# A fitted model's guesses for materials that may not exist (not calculations)

We ran ML-DFT-r2SCAN on As4 Be1 Cd1 Si2 in I-4 and found that its bulk modulus is 75 GPa.

When Cu1 Rh3 Zn2 in Cmmm is calculated with ML-DFT-r2SCAN, the bulk modulus is 200 GPa.

We ran ML-DFT-r2SCAN on O4 Ta1 Zn5 in P4/mmm and found that its bulk modulus is 146 GPa.

We ran ML-DFT-r2SCAN on Ba3MgSe4 in Pmmm and found that its bulk modulus is 40 GPa.

We ran ML-DFT-r2SCAN on Ba8 Ga1 Zn2 in C2/m and found that its bulk modulus is 13 GPa.

We ran ML-DFT-r2SCAN on As2 Ga1 O10 Ti4 Yb1 in Imma and found that its bulk modulus is 153 GPa.

We ran ML-DFT-r2SCAN on Rh3IrSn4Te4 in R3 and found that its bulk modulus is 111 GPa.

When SrCu23O24 in P-1 is calculated with ML-r2SCAN+U, the bulk modulus is 123 GPa.

We ran ML-DFT-r2SCAN on Ba12In4Cu3Au in I4mm and found that its bulk modulus is 18 GPa.

We ran ML-DFT-r2SCAN on Be3 Cr3 Cu4 Rh2 in P-3m1 and found that its bulk modulus is 158 GPa.

We ran ML-DFT-r2SCAN on Ag1 Mg3 Ni3 Pd13 in P-42m and found that its bulk modulus is 152 GPa.

When MnGa7NiSnRh4 in Imm2 is calculated with ML-DFT-r2SCAN, the bulk modulus is 143 GPa.